Learned estimates of DFT results for possibly hypothetical materials:

Task: estimate the ML-r²SCAN result for rhombohedral Ti2B3Zn [R-3m, no. 166].
Answer: formation enthalpy -0.8 eV atom⁻¹

Task: estimate the ML-r²SCAN+U result for monoclinic Li2CuVO4 [Pc, no. 7].
Answer: formation enthalpy -2.1 eV atom⁻¹

Task: estimate the ML-r²SCAN result for Ra4Am2Mg3Mn3O12 [R3m].
Answer: formation enthalpy -2.6 eV atom⁻¹

Task: estimate the ML-r²SCAN+rVV10 result for hexagonal Y3Pd2Au3 [P-62m, no. 189].
Answer: formation enthalpy -0.9 eV atom⁻¹

Task: estimate the ML-r²SCAN result for trigonal Ra3Bi2ThTe9 [P-3m1, no. 164].
Answer: formation enthalpy -1.2 eV atom⁻¹

Q: What does ML-r²SCAN give for monoclinic Ca8Ti6MnAg [C2/c, no. 15]?
A: The formation enthalpy is 0.1 eV atom⁻¹.

Task: estimate the ML-r²SCAN+rVV10 result for monoclinic La4GaSSe2 [P2/m, no. 10].
Answer: formation enthalpy -1.9 eV atom⁻¹

Q: What does ML-r²SCAN+rVV10 give for tetragonal AgCu2AsO4 [I-42m, no. 121]?
A: The formation enthalpy is -0.8 eV atom⁻¹.

Q: What does ML-r²SCAN give for monoclinic CuAu8Si2 [C2/m, no. 12]?
A: The formation enthalpy is 0.0 eV atom⁻¹.

Q: What does ML-r²SCAN give for Cs2NiH4 [I4/mmm]?
A: The formation enthalpy is -0.2 eV atom⁻¹.

Q: What does ML-r²SCAN give for rhombohedral Cs4Zn2Ga15GeSb6P9 [R3, no. 146]?
A: The formation enthalpy is -0.4 eV atom⁻¹.

Task: estimate the ML-r²SCAN result for tetragonal Sc2AgAl8 [P4/mmm, no. 123].
Answer: formation enthalpy -0.3 eV atom⁻¹

Task: estimate the ML-r²SCAN result for hexagonal V2Co3Ge3B4 [P6/mmm, no. 191].
Answer: formation enthalpy -0.2 eV atom⁻¹

Task: estimate the ML-r²SCAN result for monoclinic In24WSi23O72 [C2, no. 5].
Answer: formation enthalpy -2.3 eV atom⁻¹

Task: estimate the ML-r²SCAN result for Ba7In13 [P-3m1].
Answer: formation enthalpy -0.6 eV atom⁻¹

Q: What does ML-r²SCAN give for orthorhombic Ga4Ni6AgSnAu6 [Imm2, no. 44]?
A: The formation enthalpy is -0.1 eV atom⁻¹.

Task: estimate the ML-r²SCAN result for trigonal BaPb8V6O24 [P-3m1, no. 164].
Answer: formation enthalpy -2.2 eV atom⁻¹

Task: estimate the ML-r²SCAN result for monoclinic Sr3Ni2As4 [C2/c, no. 15].
Answer: formation enthalpy -0.9 eV atom⁻¹

Q: What does ML-rev-vdW-DF2 give for hexagonal GeAs2S4 [P63mc, no. 186]?
A: The formation enthalpy is -0.1 eV atom⁻¹.

Task: estimate the ML-r²SCAN+rVV10 result for BaHg4Po5 [C2/m].
Answer: formation enthalpy -0.4 eV atom⁻¹

Q: What does ML-r²SCAN+U give for tetragonal TiIrO4 [P-421m, no. 113]?
A: The formation enthalpy is -2.1 eV atom⁻¹.

Q: What does ML-r²SCAN give for monoclinic ZnNiPd4 [C2/m, no. 12]?
A: The formation enthalpy is -0.2 eV atom⁻¹.

Task: estimate the ML-r²SCAN+U result for hexagonal Mg5Mn3Ni2O10 [P63mc, no. 186].
Answer: formation enthalpy -2.4 eV atom⁻¹

Q: What does ML-r²SCAN+rVV10 give for orthorhombic Mo12NiSi3 [Pmmm, no. 47]?
A: The formation enthalpy is -0.3 eV atom⁻¹.